MgCdTeSe (space group R3m), temperature: 300; ML-r²SCAN+rVV10; mean lattice thermal conductivity with one isotope of each element at 300 K by the Boltzmann equation in r2SCAN 7.0 W/(m K)
CsAl(SO4)2 (space group P-3); ML-r²SCAN+U and HSE06; static permittivity 5.50